Estimated by a model fitted to DFT

[ML-estimated HSE] HfO2 (space group Pca21), Ca on Hf's site next to Zr on Hf's site: binding energy of the complex for Ca_{Hf}²⁻ + Zr_{Hf}⁰ -> (Ca_{Hf}–Zr_{Hf})²⁻ (positive if bound) = 0.04 eV